The following values are all machine-learning estimates of the named functional's results, rather than calculations or measurements. Some random noise has been added.

Next is a single Al interstitial added to a monovacancy with three Be substituted in its first shell in germanium (remark: all defects neutral), where ML-estimated HSE06 puts the interstitial trapping energy at 3.8 eV.
Here the trapping energy (energy released when the neutral cluster binds one more neutral interstitial) for a vacancy whose nearest neighbours include three S in Ge with interstitial Ti attached is given by ML-estimated HSE06 as 2.33 eV.
We consider the B_i defect added to the vacancy-centred Sb3V cluster in germanium, for which the ML-estimated HSE06 attachment energy (one extra neutral interstitial joining a neutral cluster, positive if bound) is 3.6 eV.
As for the Ru interstitial adjacent to the Si-on-Ge substitution in Ge (Fd-3m) (remark: all defects neutral), the defect-pair binding energy with ML-estimated HSE06 comes out at 0.21 eV.
Within the ML-estimated HSE06 approximation, the total neutral-cluster binding energy for a vacancy decorated with two Sn and two Mg on adjacent substitutional sites in Si takes the value 4.8 eV.
Estimated binding energy (drop in energy from two distant neutral defects to one neutral pair) for Al on the Si sublattice and a substitutional Ga atom on neighbouring sites in silicon (ML-estimated HSE06): 0.51 eV.
Turning to the nearest-neighbour pair of Sb at a site normally held by Ge and Pd substituting for Ge in SiGe, the ML-estimated HSE06 neutral-state binding energy amounts to 1.23 eV.
Within ML-estimated HSE06, the cumulative binding energy for a monovacancy with three Zn and one S substituted in its first shell in Si (Fd-3m) (remark: all defects neutral) comes to about 8.14 eV.
With ML-estimated HSE06, the sequential binding energy (energy with which the preformed neutral cluster holds one further neutral interstitial) for an interstitial Ta atom trapped by the vacancy-dopant cluster Sn2V in Ge is 2.4 eV.
ML-estimated HSE06 | a defect pair in germanium with a single La atom replacing Ge next to the Au_i defect | binding energy (separated minus paired, all defects neutral) | 2.4 eV
Here the binding energy (cost of moving the two defects far apart, all species neutral) for the first-neighbour pair formed by an interstitial Pd atom and one Ba atom in place of a host Si atom in SiGe (F-43m) is given by ML-estimated HSE06 as 1.9 eV.
Modelling Zn on the Ge sublattice and a single Hf interstitial side by side in SiGe (remark: all defects neutral) with ML-estimated HSE06, one finds that the defect-pair binding energy is about 2.2 eV.
Modelling the 1NN complex of Co substituting for Si with S occupying one Ge site in SiGe with ML-estimated HSE06, one finds that the defect-pair binding energy (all species neutral, positive for attraction) is 2.2 eV.
The ML-estimated HSE06 neutral complex binding energy for one Zn atom in an interstitial position and Y occupying one Si site in adjacent positions in the silicon lattice is about 2.4 eV.
Property: interstitial-to-cluster binding energy; system: a single Hf interstitial trapped by the vacancy-dopant cluster P3V in Si (Fd-3m) (remark: all defects neutral); ML-estimated HSE06 value: about 2.98 eV.
We report the ML-estimated HSE06 pair binding energy for the nearest-neighbour pair of Sc occupying one Ge site and Nb substituting for Ge in SiGe, ordered as zinc blende (the real alloy is random) (remark: all defects neutral) as 1.6 eV.
Here the stepwise interstitial binding energy for the Ti_i defect added to a vacant site bordered by two P in substitutional positions in silicon (remark: all defects neutral) is given by ML-estimated HSE06 as 2.8 eV.
